Estimates, from a fitted model

Columns: ML-estimated electrical resistivity [μΩ·cm]; ML-estimated total thermal conductivity [W/m·K]; ML-estimated average volume per atom [Å³]; ML-estimated formation enthalpy [eV/atom]; ML-estimated Young's modulus [GPa]
Ir0.27Rh0.73: 5.5 143 13.84 0.00 423
KMn2Ni2 (I4/mmm, no. 139): 80 11.2 19.27 -0.02 54
NiC12: 29 58 8.73 0.21 305
BaZn2Bi2: 130 1.48 29.6 -0.49 50
AlSiMo2: 62 20.0 14.45 -0.35 269
Fe5SiGe: 90 11.3 11.89 -0.20 189
LuOs3Mo2: 72 14.4 16.37 -0.12 250
La0.2Nd0.8P: 110 2.26 25.4 -1.69 119